# Machine-learning estimates for real and hypothetical materials (not calculations)

crystal	theory	remark	CBO (second layer relative to the first layer) [eV]
Sr0.5Pb0.5Zr0.25Sn0.75O3/BaZr0.5Sn0.5O3 on SrTiO3(001)	an ML model of a dielectric-dependent hybrid+SOC	this method failed a lab check	1.46
PbTiO₃/LaScO₃, pseudomorphic on LSAT(001)	an ML model of a dielectric-dependent hybrid+SOC	this method failed a lab check	2.80
BiScO₃/NaTaO₃, pseudomorphic on SrTiO₃(001)	an ML model of a dielectric-dependent hybrid+SOC	this method failed a lab check	-0.24
β-Al₀.₅In₀.₂₅Ga₁.₂₅O₃/β-Al₁.₂₅In₀.₂₅Ga₀.₅O₃, pseudomorphic on β-Al₁.₅Ga₀.₅O₃(010)	an ML model of a dielectric-dependent hybrid+SOC	this method failed a lab check	0.56
La₀.₅Bi₀.₅InO₃/PbTiO₃, pseudomorphic on LaAlO₃(001)	an ML model of a dielectric-dependent hybrid+SOC	this method failed a lab check	-1.31
SrZrO3/KTaO3 on SrTiO3(001)	an ML model of a dielectric-dependent hybrid+SOC	this method failed a lab check	-1.94
LaScO₃/Sr₀.₅Pb₀.₅Zr₀.₇₅Ti₀.₂₅O₃, pseudomorphic on YInO₃(001)	an ML model of a dielectric-dependent hybrid+SOC	this method failed a lab check	-1.88
BaTiO₃/AgTa₀.₅Nb₀.₅O₃, pseudomorphic on Sr₀.₅Pb₀.₅TiO₃(001)	an ML model of a dielectric-dependent hybrid+SOC	this method failed a lab check	-0.15
LaAl0.5Lu0.5O3/Ba0.5Sr0.5Zr0.75Sn0.25O3 on Ba0.5Sr0.5TiO3(001)	an ML model of a dielectric-dependent hybrid+SOC	this method failed a lab check	-1.27
AgNbO₃/YInO₃, pseudomorphic on SrTiO₃(001)	an ML model of a dielectric-dependent hybrid+SOC	this method failed a lab check	2.05
La₀.₅Bi₀.₅InO₃/KNbO₃, pseudomorphic on LaGaO₃(001)	an ML model of a dielectric-dependent hybrid+SOC	this method failed a lab check	-1.90
CaSnO₃/La₀.₅Bi₀.₅In₀.₅Lu₀.₅O₃, pseudomorphic on KNbO₃(001)	an ML model of a dielectric-dependent hybrid+SOC	this method failed a lab check	1.04